{"compound": "CaNb2O6", "space_group": "Pmma", "method": "ML-HSE06 hybrid DFT", "ΔEf [eV atom⁻¹]": -2.90}
{"compound": "Ag2HgSnS4", "space_group": "P1", "method": "ML-HSE06+D3", "ΔEf [eV atom⁻¹]": -0.27}
{"compound": "LaCu3S3", "space_group": "R-3", "method": "ML-r2SCANh", "ΔEf [eV atom⁻¹]": -1.12}
{"compound": "orthorhombic intermetallic Ti₄Mn₉Nb₃Sn₈", "space_group": "Amm2, no. 38", "method": "ML-r2SCAN meta-GGA", "ΔEf [eV atom⁻¹]": -0.19}
{"compound": "trigonal MgSnTeO₆", "space_group": "P312, no. 149", "method": "ML-DFT (PBEsol)", "ΔEf [eV atom⁻¹]": -1.64}
{"compound": "TiVGaC", "space_group": "P31m", "method": "ML-r2SCAN meta-GGA", "ΔEf [eV atom⁻¹]": -0.71}
{"compound": "monoclinic plutonium titanium mercury oxide (Pu₂Ti₃Hg₅O₁₅)", "space_group": "C2/m, no. 12", "method": "ML-r2SCAN meta-GGA", "ΔEf [eV atom⁻¹]": -2.16}
{"compound": "Ca3C2", "space_group": "R-3m", "method": "ML-r2SCAN+rVV10", "ΔEf [eV atom⁻¹]": -0.14}
{"compound": "Li3Mg2Sn3", "space_group": "Immm", "method": "ML-r2SCAN+rVV10", "ΔEf [eV atom⁻¹]": -0.26}
{"compound": "monoclinic gold chromium oxide (AuCr₃O₈)", "space_group": "C2/m, no. 12", "method": "ML-r2SCAN+U", "ΔEf [eV atom⁻¹]": -1.55}
{"compound": "orthorhombic zirconium rhodium boride (Zr₄RhB₄)", "space_group": "Amm2, no. 38", "method": "ML-r2SCAN meta-GGA", "ΔEf [eV atom⁻¹]": -0.83}
{"compound": "triclinic intermetallic Ba₆Ce₁₂V₃Sn₃₅", "space_group": "P1̄, no. 2", "method": "ML-r2SCAN meta-GGA", "ΔEf [eV atom⁻¹]": -0.61}